Estimates, from a fitted model

ML-estimated band gap E_g [eV]:
Cs₂LiGaI₀.₆Cl₅.₄ is 4.59
BaNaP3H3Br3O6 is 5.62
nickel copper oxide (NiCu₂O₃) is 1.40
H₂CO₃ is 7.69
Se₃SnTi₀.₃Zr₀.₇ is 0.83
S1 Sb2 is 0.79
Br1 C2 Cu2 N5 Zr1 is 2.52
Be0.05Zn0.95O is 3.38
Cs1 Ga1 Mo2 O8 is 4.05
ZrAg2Te2O6F2 is 3.07
As2 Ge1 Se6 Tl2 is 1.32
Cs1 Ge1 Pr1 Se4 is 2.35
Ba2As1.53Bi0.47Se5 is 1.26
BaCaBeSb2 is 0.69
Ge₀.₁Sn₀.₉O₂ is 3.84
As1 Cu1 Hg1 Se3 is 1.02
H1 O2 Sb1 is 3.43
yttrium titanium indium oxide (Y₀.₇₅TiIn₀.₂₅O₃) is 1.17
Ba1 P2 Rb2 Te6 is 1.72
potassium terbium selenide (KTbSe₂) is 3.02
NdOSb₀.₉₉Bi₀.₀₁Se₂ is 0.90
Bi1 In1 P2 S6 is 1.79
InCu0.85Ag0.15Se2 is 1.00
aluminum gallium arsenide (Al₀.₈₆Ga₀.₁₄As) is 2.24
Cs1 Ge5 O12 Rh1 is 2.94
SrHg0.4Mg0.6SnSe4 (space group Fdd2) is 1.95
AlCd₄As₀.₉₆Br₅.₀₄ is 2.38
Ba1 In2 Se6 Si1 (space group P1) is 2.37
Mg1 Rb4 Se6 Si2 (space group C2) is 2.91
Co1 Ni1 O1 Se1 is 0.66
Na1 P1 Pb1 S4 (space group P2₁2₁2₁) is 2.61
sodium ytterbium oxide (NaYbO₃) is 3.22